Machine-learning estimates, not calculations

* I4/mmm K2UO4(001) on Pnma CuSbS2(001): estimated r2SCAN+rVV10 work of separation 0.3 J/m²
* YbSi₂(112̄0) (P6/mmm) on an YGa₂(112̄0) (P6/mmm) substrate: estimated r2SCAN+rVV10 work of separation 2.5 J/m²
* NaHoS₂(101̄1) (R3̄m) on a Tl₂O(0001) (R3̄m) substrate: estimated r2SCAN+rVV10 work of separation 0.4 J/m²
* PtIn₂(111) (Fm3̄m) on a GaSb(111)B (F4̄3m) substrate: estimated r2SCAN+rVV10 (remark: this method failed a lab check: work of separation) work of separation 1.3 J/m²
* Pm-3m Ti3AlN(110) on Pa-3 PtAs2(100): estimated r2SCAN+rVV10 (remark: this method failed a lab check: work of separation) work of separation 3.5 J/m²
* CoGa₃(001) (P4₂/mnm) on a Ni₃P(100) (I4̄) substrate: estimated r2SCAN+rVV10 work of separation 3.5 J/m²
* Ti₂C(111) (Fd3̄m) on a CoPt(101) (P4/mmm) substrate: estimated r2SCAN+rVV10 work of separation 5.2 J/m²
* Ta(110)/Ni₂B(101) stack: estimated r2SCAN+rVV10 (remark: this method has passed no lab check, and failed one on pairs that react) work of separation 4.9 J/m²
* Ta₅Si₃(110) (I4/mcm) on a Nb₃Si(110) (P4₂/n) substrate: estimated r2SCAN+rVV10 work of separation 5.1 J/m²
* La(001)/Li-terminated LiAlO₂(101) stack: estimated r2SCAN+rVV10 (remark: this method failed a lab check: a work of adhesion's change between two substrates) work of separation 0.8 J/m²
* TiSi₂(021) (Cmcm) on a ZrW₂(110) (Fd3̄m) substrate: estimated r2SCAN+rVV10 work of separation 4.7 J/m²
* Cmc21 Si2N2O(110) on I-42d CuBS2(101): estimated r2SCAN+rVV10 work of separation 1.2 J/m²
* K₂SO₄(100) (Pnma) on a Ge₂ON₂(110) (Cmc2₁) substrate: estimated r2SCAN+rVV10 work of separation 1 J/m²
* Sb(0001) (R3̄m) on a NbAu₂(101̄1) (P6/mmm) substrate: estimated r2SCAN+rVV10 work of separation 1.4 J/m²
* Fm-3m YP(100) on Fd-3m Pd13Te3(100): estimated r2SCAN+rVV10 work of separation 2.2 J/m²
* SmRh(111) (Pm3̄m) on a ThCl₄(101) (I4₁/amd) substrate: estimated r2SCAN+rVV10 (remark: this method failed a lab check: work of separation) work of separation 1.2 J/m²
* HfSe₃(001) (P2₁/m) on an InNbO₄(110) (P2/c) substrate: estimated r2SCAN+rVV10 work of separation 0.4 J/m²
* ZrTe(112̄0) (P6̄m2) on a NbP(103) (I4₁md) substrate: estimated r2SCAN+rVV10 work of separation 1.9 J/m²
* CsPbBr₃(010) (Pnma) on an In₄Se₃(100) (Pnnm) substrate: estimated r2SCAN+rVV10 work of separation 0.5 J/m²
* LaMg₃(110) (Fm3̄m) on a ScAlO₃(001) (Pnma) substrate: estimated r2SCAN+rVV10 (remark: this method failed a lab check: work of separation) work of separation 1.8 J/m²
* Cmcm YSi(111) on P-3m1 CaMg2Bi2(10-11): estimated r2SCAN+rVV10 (remark: this method failed a lab check: work of separation) work of separation 1 J/m²
* Nb₆C₅(110) (C2/m) on a TaSi₂(0001) (P6₄22) substrate: estimated r2SCAN+rVV10 work of separation 3.5 J/m²
* Fd-3m YNi2(100) on I41md NbP(001): estimated r2SCAN+rVV10 work of separation 3.6 J/m²
* SrSnO₃(010) (Pnma) on a NaCl(100) (Fm3̄m) substrate: estimated r2SCAN+rVV10 work of separation 1.1 J/m²